# Neural-network predictions for real and hypothetical materials (not calculations)

ML-DFT-r2SCAN run on LaCu6 (Pm-3m), (111) surface finished: workfunction = 3.68 eV